Surrogate-model predictions

surrogate HSE06 run on La2O3 [P-3m1], Lu migration by the interstitial mechanism, hexagonal, charge +1 finished: long-range migration barrier = 1.27 eV
estimated r2SCAN run on diamond, diffusing B interstitials in charge state -2 finished: long-range migration barrier = 2.56 eV
ML-predicted HSE06 run on Sc2O3, C_Sc with a neighbouring V_Sc [-2], bixbyite finished: migration barrier = 2.57 eV
surrogate r2SCAN run on tetragonal ZrO2, Pt_i^+4 finished: rate-limiting migration barrier = 2.69 eV
surrogate HSE06 run on zinc-blende GaAs, Hf on interstitial sites [+3] finished: migration barrier = 1.85 eV
ML-estimated r2SCAN run on SiC, Li_C–V_C complex with charge +1, 3C finished: migration barrier = 4.91 eV
estimated r2SCAN run on Ge [Fd-3m], Hf interstitial [+4], diamond-cubic finished: kinetic barrier to long-range diffusion = 1.43 eV
ML-r2SCAN run on ZnTe, interstitially diffusing Ru carrying total charge +3, zinc-blende finished: migration barrier = 1.1 eV
ML-estimated r2SCAN run on Mo, Ba substituting Mo and migrating via a Mo vacancy, bcc finished: long-range migration barrier = 1.86 eV
surrogate r2SCAN run on Al2O3 [R-3c], migration of interstitial Cr, corundum, charge +2 finished: diffusion barrier = 3.62 eV
ML-estimated HSE06 run on HfO2 [P21/c], Mn atom at an interstitial site in the 0 charge state, monoclinic finished: migration barrier = 2.64 eV
estimated r2SCAN run on Si [Fd-3m], +2 state of Zr in interstitial configuration, diamond-cubic finished: activation energy for migration = 1.83 eV
ML-predicted r2SCAN run on TiO2, vacancy-mediated Fe_Ti (V_Ti partner) with charge 0, rutile finished: migration barrier = 1.97 eV
surrogate r2SCAN run on Y2O3, Cl(i) in charge state +1, bixbyite finished: energy barrier for diffusion (excluding formation) = 1.51 eV
surrogate r2SCAN run on fcc Al, Sb_Al bound to a nearest-neighbour Al vacancy finished: activation energy for migration = 0.91 eV
ML-predicted HSE06 run on zircon, ZrSiO4, +2 state of Te on the O site paired with a O vacancy finished: migration enthalpy = 3.21 eV
ML-estimated HSE06 run on GaSb, Ag_Ga + V_Ga complex carrying total charge -2, zinc-blende finished: migration enthalpy = 1.71 eV
estimated HSE06 run on SnO2 [P42/mnm], Br on O moving with a neighbouring V_O, q = +3, rutile finished: diffusion barrier = 2.26 eV
surrogate r2SCAN run on GaP [F-43m], vacancy-assisted F on P sites (with V_P) in charge state +3, zinc-blende finished: energy barrier for diffusion (excluding formation) = 2.44 eV
ML-r2SCAN run on zinc-blende ZnSe, diffusing P interstitials, q = -1 finished: migration barrier = 0.81 eV
ML-estimated r2SCAN run on rutile GeO2, interstitial In atoms in charge state +3 finished: rate-limiting migration barrier = 0.56 eV
ML-estimated r2SCAN run on BN [F-43m], Sr_B–V_B complex, q = -4, zinc-blende finished: migration enthalpy = 3.67 eV
estimated r2SCAN run on Si2N2O [Cmc21], interstitially diffusing Mn in the +3 charge state, orthorhombic finished: migration barrier = 0.65 eV
ML-estimated r2SCAN run on cuprite Cu2O, Cr_int^+1 finished: kinetic barrier to long-range diffusion = 0.46 eV